Estimates for ideal, clean interfaces

Os (0001)/SrSn (001) was studied in surrogate r2SCAN+rVV10, where its ideal work of separation (W_sep) equals 2.33 J/m².
Within surrogate r2SCAN+rVV10, Fm-3m NaCl(110) on I-42d ZnGeAs2(110) is found to have an ideal work of separation (W_sep) of 0.55 J/m².
the interface between CuZn (110) and WO2 (100) was studied in surrogate r2SCAN+rVV10 (remark: this method has passed no lab check, and failed one on pairs that react), where its separation work equals 1.39 J/m².
TaAs (001)/ScSe (100) was studied in surrogate r2SCAN+rVV10, where its ideal work of separation (W_sep) equals 2.02 J/m².
NbRu (101)/Co2MnSi (111) was studied in surrogate r2SCAN+rVV10, where its ideal work of separation (W_sep) equals 4.51 J/m².
Ba3SiO5 (112)/K3AuO (110) was studied in surrogate r2SCAN+rVV10, where its ideal work of separation (W_sep) equals 1.21 J/m².
Within surrogate r2SCAN+rVV10, the interface between CuAu (101) and LaInO3 (100) (remark: this method failed a lab check: a work of adhesion's change between two substrates) is found to have a separation work of 1.17 J/m².
Within surrogate r2SCAN+rVV10, Ti2O3 (0001)/PrBr3 (10-10) (remark: this method failed a lab check: work of separation) is found to have an ideal work of separation (W_sep) of 0.77 J/m².
TiN(001) on LaOCl(001) (matlockite structure) was studied in surrogate r2SCAN+rVV10 (remark: this method failed a lab check: a work of adhesion's change between two substrates), where its separation work equals 0.49 J/m².
Ti2GaC (0001)/ThN (100) was studied in surrogate r2SCAN+rVV10, where its ideal work of separation (W_sep) equals 2.39 J/m².
Within surrogate r2SCAN+rVV10, NiSb (10-10)/ZnO (11-20) (remark: this method failed a lab check: work of separation) is found to have an ideal work of separation (W_sep) of 0.67 J/m².
Within surrogate r2SCAN+rVV10, HfB12 (111)/HoTl (111) is found to have an ideal work of separation (W_sep) of 3.8 J/m².
LaCd (111)/VIr3 (110) was studied in surrogate r2SCAN+rVV10, where its ideal work of separation (W_sep) equals 3.77 J/m².
Fm-3m ThN(100) on Im-3m W(100) was studied in surrogate r2SCAN+rVV10, where its ideal work of separation (W_sep) equals 2.91 J/m².
Cs (111)/hexagonal BN (0001) was studied in surrogate r2SCAN+rVV10 (remark: this method failed a lab check: work of separation), where its ideal work of separation (W_sep) equals 0.23 J/m².
Within surrogate r2SCAN+rVV10, TiH2 (101)/WTe2 (001) is found to have an ideal work of separation (W_sep) of 0.53 J/m².
Within surrogate r2SCAN+rVV10, P63/mmc Hf2S(0001) on Fd-3m ZnAl2S4(111) (remark: this method failed a lab check: work of separation) is found to have an ideal work of separation (W_sep) of 2.71 J/m².
Within surrogate r2SCAN+rVV10, PaN (111)/rhombohedral MoS2 (0001) (remark: this method failed a lab check: work of separation) is found to have an ideal work of separation (W_sep) of 1.9 J/m².
Zr3AlN (021)/Ti (10-11) was studied in surrogate r2SCAN+rVV10, where its ideal work of separation (W_sep) equals 4.04 J/m².
Mo3B2 (100)/AlAs (110) was studied in surrogate r2SCAN+rVV10 (remark: this method failed a lab check: work of separation), where its ideal work of separation (W_sep) equals 2.62 J/m².
RhSi (111)/Mn2Au (001) was studied in surrogate r2SCAN+rVV10, where its ideal work of separation (W_sep) equals 3.63 J/m².
Within surrogate r2SCAN+rVV10, LaZn (100)/zinc-blende BN (110) (remark: this method failed a lab check: work of separation) is found to have an ideal work of separation (W_sep) of 1.76 J/m².
Nb3Au (100)/GaP (110) was studied in surrogate r2SCAN+rVV10 (remark: this method failed a lab check: work of separation), where its ideal work of separation (W_sep) equals 2.73 J/m².
Within surrogate r2SCAN+rVV10, P-3m1 CaMg2Bi2(0001) on Pnma Sr2Ge(010) is found to have an ideal work of separation (W_sep) of 1.14 J/m².
V2MoO8 (010)/TlBiS2 (10-14) was studied in surrogate r2SCAN+rVV10, where its ideal work of separation (W_sep) equals 0.65 J/m².
P63/mmc BaAgSb(0001) on C2/c Nb2O5(100) was studied in surrogate r2SCAN+rVV10, where its ideal work of separation (W_sep) equals 0.78 J/m².
CaS (100)/CaSe (100) was studied in surrogate r2SCAN+rVV10, where its ideal work of separation (W_sep) equals 1.22 J/m².
Sc3InN (110)/Zn (0001) was studied in surrogate r2SCAN+rVV10, where its ideal work of separation (W_sep) equals 1.86 J/m².
Within surrogate r2SCAN+rVV10, Pd13Te3 (100)/YSe (100) is found to have an ideal work of separation (W_sep) of 2.41 J/m².
Within surrogate r2SCAN+rVV10, V2C (110)/Co2MnGa (110) is found to have an ideal work of separation (W_sep) of 4.51 J/m².
Within surrogate r2SCAN+rVV10, W5Si3 (101)/Sr3SiO5 (110) (remark: this method failed a lab check: work of separation) is found to have an ideal work of separation (W_sep) of 1.63 J/m².
Pnnm CuSe2(001) on P42/nmc ZrO2(101) was studied in surrogate r2SCAN+rVV10 (remark: this method failed a lab check: work of separation), where its ideal work of separation (W_sep) equals 0.67 J/m².